Predictions of a model fitted to DFT for possibly hypothetical materials

| Compound | Symmetry | Method | Estimated band gap [eV] |
|---|---|---|---|
| CoMnP<sub>2</sub>O<sub>7</sub> | No. 14 | ML-hybrid DFT (HSE06) | 4.64 |